{"formula": "CaK4I6", "sg": "Im-3m, #229", "xc": "ML-r²SCAN+rVV10", "shear modulus [GPa]": 7.4}
{"formula": "GaAg4Sc5", "sg": "P4/mmm, #123", "xc": "ML-r2SCAN", "shear modulus [GPa]": 36.7}